Machine-learning estimates, not calculations

ML-estimated r2SCAN run on fluorite-type NiSi2, diffusing H interstitials finished: rate-limiting migration barrier = 0.6 eV
ML-estimated HSE06 run on ZrO2 (P21/c), diffusing W interstitials with charge +1, monoclinic finished: rate-limiting migration barrier = 2.93 eV
estimated HSE06 run on β-Ga2O3, interstitial lithium next to an oxygen interstitial finished: equilibrium binding energy at mid-gap = 0.31 eV
ML-HSE06 run on cubic BN, Li_i interstitial beside a Sc_B substitution finished: binding energy for Sc_B(0) + Li_i(-1) → Sc_B–Li_i(-1) = 1.53 eV
estimated HSE06 run on HfO2 (Pca21), tungsten replacing a hafnium atom beside scandium at a hafnium site finished: binding energy (positive if they attract) (Sc_Hf(-1) + W_Hf(+1) → Sc_Hf–W_Hf(0)) = 0.28 eV
estimated HSE06 run on bulk 2H-WS2, nearest-neighbor pair of Nb in place of one W atom and Ga in place of one W atom finished: binding energy (positive if they attract) (Fermi level at the conduction band's bottom) = -1.49 eV
ML-HSE06 run on cubic BAs (F-43m), Ba atom occupying a B site next to a V_B vacancy finished: equilibrium binding energy at mid-gap = 2.03 eV
ML-HSE06 run on 2H-WSe2, substitutional Se on the W site next to an empty W lattice site (remark: shallow levels aren't counted) finished: ε(-2/-3) above the valence band maximum = 1.37 eV
surrogate HSE06 run on wurtzite GaN (P63mc), substitutional F on the N site paired with one Cl atom in an interstitial position at nearest-neighbour distance (remark: shallow levels aren't counted) finished: +3/+1 thermodynamic level (from VBM) = 0.8 eV
surrogate HSE06 run on sapphire (Al2O3), complex of the K-on-Al substitution and one Ni atom in an interstitial position at nearest-neighbour separation (remark: shallow levels aren't counted) finished: transition level for +3/+2 relative to the VBM = 0.4 eV
estimated HSE06 run on rhombohedral LaAlO3, first-neighbour pair formed by Nb on the La sublattice and Fe at a site normally held by La finished: binding energy for all-neutral constituents = 1.81 eV
ML-r2SCAN run on 3C-SiC, Mg on the C site paired with a C vacancy in charge state -4 finished: kinetic barrier to long-range diffusion = 4.57 eV
ML-HSE06 run on wurtzite ZnO, Li_i-Zn_i complex (remark: shallow levels aren't counted) finished: charge transition level (+3/+1) below the conduction band minimum = 0.25 eV
ML-estimated HSE06 run on rutile TiO2 (P42/mnm), Ge-on-Ti substitution paired with the C interstitial at nearest-neighbour distance (remark: shallow levels aren't counted) finished: (+1/0) level measured from the valence band maximum = 2.69 eV
surrogate HSE06 run on β-Si3N4 (P63/m), substitutional B on the Si site and the Sn_Si substitutional defect on neighbouring sites finished: binding energy with pair and constituents neutral = 0.32 eV
ML-r2SCAN run on TaC (Fm-3m), vacancy-assisted Zn on C sites (with V_C), rock-salt finished: activation energy for migration = 3.98 eV